Machine-learning estimates, not calculations

1. bromellite (beryllium oxide), Ba substituting for Be adjacent to an interstitial vanadium atom: ML-predicted HSE06 (remark: shallow levels aren't counted) (3+/2+) thermodynamic transition level above the valence band edge 2.59 eV
2. InGaZnO4 (space group P2/m), Ge on Ga's site next to La on Zn's site, an ordered alloy: estimated HSE06 pair binding energy at total charge +2 -0.24 eV